These calculated values have been blurred a little, so none is exact.

With exchange and correlation described by approximate HSE06, the transition level below conduction band (-2/-3) for Na on Zn's site next to a vacancy of Zn in wurtzite ZnO (P63mc) is about 0.82 eV.
The segregation energy at the deepest site obtained with approximate r²SCAN for the Ru(Al) alloy at 600 K is -0.4 eV.
Note on the (110) twist grain boundary (Σ = 3) of Mo with C inserted interstitially in cavity 2: segregation energy per defect with approximate r²SCAN (VASP, on a learned potential's structure, coarse mesh) is -1.2 eV.
In the approximate HSE06 + SOC description of the ZnxCd1−xSe (x = 0.6875)/HgxCd1−xS (x = 0.3125) heterojunction (substrate: InP(001)), the hole barrier from the first layer into the second is about 0.36 eV.
If you need the binding energy (positive if they attract) (Be_Ga(-1) + Li_i(+1) → Be_Ga–Li_i(0)) for the Be(Ga)–Li(i) complex in monoclinic Ga2O3, approximate r²SCAN gives 1.18 eV.
